Values estimated by a neural network

Within ML-DFT-r2SCAN, VTa3Sr4O12 [#123] is found to have a bulk modulus of 180 GPa.

Within ML-DFT-r2SCAN, amorphous silicon lanthanum aluminum oxynitride (La/(Si+La+Al) = 0.32, Al/(Si+La+Al) = 0.02, N/(N+O) = 0.35) (remark: a learned potential made the glass) is found to have a static dielectric constant of 12.9.

Within ML-r2SCAN+rVV10, H23C24N3O12 [#8] (at a temperature of 300 K) is found to have an isotopically pure lattice thermal conductivity of 1.30 W/(m K).

Mg2RuF6 [P42/mnm] was studied in ML-DFT-r2SCAN, where its predicted band gap equals 1.99 eV.